Predictions of a model fitted to DFT for known or invented materials (not simulated directly):

Calculations on hexagonal NbAu₂(101̄1) on pyrochlore Lu₂Sn₂O₇(110) with ML-r2SCAN+rVV10 (remark: this method failed a lab check) yield an ideal work of separation (W_sep) of 1.60 J/m².